crystal  symmetry  theory  predicted bandgap energy [eV]
Cs2Ag2ZrO4  P21/m  ML-DFT-r2SCAN  2.46